These calculated values have been blurred a little, so none is exact.

Approximate HSE06 puts the (2+/1+) charge transition level below the CBM for Si on Sc's site next to Zr on Sc's site in cubic Sc2O3 (Ia-3) at about 1.22 eV.
Turning to Cl incorporated on the O sublattice in C-type Y$_2$O$_3$, the approximate HSE06 (0/1-) charge transition level below the CBM amounts to 0.6 eV.
With the approximate HSE06 functional, the (5+/2+) charge transition level below the CBM for a C–Sn defect pair (C$_\text{O}$–Sn$_\text{In}$) in bixbyite In$_2$O$_3$ (Ia$\bar{3}$, #206) (remark: C_O–Sn_In(+5) may not be converged) works out to 0.9 eV.
Approximate HSE06 | a F–Sr defect pair (F$_\text{O}$–Sr$_\text{Zr}$) in monoclinic ZrO$_2$ (P2$_1$/c, #14) (remark: the host may rearrange around F_O–Sr_Zr(+1)) | (1+/1-) charge transition level below the CBM | about 4.6 eV
Next is a F–La defect pair (F$_\text{O}$–La$_\text{Hf}$) in HfO$_2$ (Pca2$_1$, #29) (remark: the host may rearrange around F_O–La_Hf(+2)), where approximate HSE06 puts the (2+/1+) charge transition level below the CBM at about 5.28 eV.
In approximate HSE06, the (1+/0) charge transition level below the CBM associated with Cl on S's site next to a vacancy of S in 2H-MoS2 (P63/mmc) (remark: Cl_S–v_S(+1) has its parts in two layers) is 1.0 eV.
Q: What is the approximate HSE06 (1+/0) charge transition level below the CBM for In on Hf's site next to Sc on Hf's site in monoclinic HfO2 (P21/c) (remark: the host may rearrange around In_Hf–Sc_Hf(+1))? A: about 5.42 eV.
In the case of Sn on Ga's site next to interstitial H in beta-Ga2O3 (C2/m), the (2+/0) charge transition level below the CBM from approximate HSE06 is about 0.2 eV.
This section concerns N on O's site next to interstitial F in monoclinic ZrO2 (P21/c) (remark: N_O–F_i(+4) can rearrange into a lower defect; the host may rearrange around N_O–F_i(+4); N_O–F_i(+3) can rearrange into a lower defect; the host may rearrange around N_O–F_i(+3); N_O–F_i can rearrange into a lower defect), whose (4+/3+) charge transition level below the CBM in approximate HSE06 is about 4.22 eV.
